Output of a DFT surrogate:

* GaAs–a-TaO1.52N0.65 interface: ML-r2SCAN with hybrid band edges (remark: a learned potential made the glass; this method failed a lab check) CBM of Ta1O1.52N0.65 relative to GaAs 0.6 eV
* InSb–a-GeO0.61N0.26 interface: ML-r2SCAN with hybrid band edges (remark: a learned potential made the glass; this method failed a lab check) CBM of Ge1O0.61N0.26 relative to InSb 1.8 eV
* amorphous Ti0.7Hf0.3O2 on Si3Ge: ML-r2SCAN with hybrid band edges (remark: a learned potential made the glass; this method failed a lab check) CBM of Ti0.7Hf0.3O2 relative to Si3Ge 0.5 eV
* 4H-SiC–a-Ga0.8Sr0.2O1.02N0.25 interface: ML-r2SCAN with hybrid band edges (remark: a learned potential made the glass; this method failed a lab check) CBM of Ga0.8Sr0.2O1.02N0.25 relative to 4H-SiC -0.9 eV
* 4H-SiC–a-B0.8Ge0.2O1.6 interface: ML-r2SCAN with hybrid band edges (remark: a learned potential made the glass; this method failed a lab check) CBM of B0.8Ge0.2O1.6 relative to 4H-SiC 2.7 eV
* Si–a-B0.8Sc0.2O1.5 interface: ML-r2SCAN with hybrid band edges (remark: a learned potential made the glass; this method failed a lab check) CBM of B0.8Sc0.2O1.5 relative to Si 2.9 eV
* InGaSb2–a-Al2Hf2O7 interface: ML-r2SCAN with hybrid band edges (remark: a learned potential made the glass; this method failed a lab check) CBM of Al2Hf2O7 relative to InGaSb2 3.1 eV
* 4H-SiC–a-Hf0.7Sc0.3O1.85 interface: ML-r2SCAN with hybrid band edges (remark: a learned potential made the glass; this method failed a lab check) CBM of Hf0.7Sc0.3O1.85 relative to 4H-SiC 0.8 eV
* 4H-SiC–a-Hf0.6Ti0.4O1.45N0.36 interface: ML-r2SCAN with hybrid band edges (remark: a learned potential made the glass; this method failed a lab check) CBM of Hf0.6Ti0.4O1.45N0.36 relative to 4H-SiC -0.3 eV
* Si–a-Y0.8Zr0.2O1.6 interface: ML-r2SCAN with hybrid band edges (remark: a learned potential made the glass; this method failed a lab check) CBM of Y0.8Zr0.2O1.6 relative to Si 1.6 eV
* GaN–a-Nd0.6Sc0.4O1.29N0.14 interface: ML-r2SCAN with hybrid band edges (remark: a learned potential made the glass; this method failed a lab check; 4f levels left out) CBM of Nd0.6Sc0.4O1.29N0.14 relative to GaN 1.4 eV
* amorphous LaNbO4 on GaN: ML-r2SCAN with hybrid band edges (remark: a learned potential made the glass; this method failed a lab check) CBM of LaNbO4 relative to GaN 1.4 eV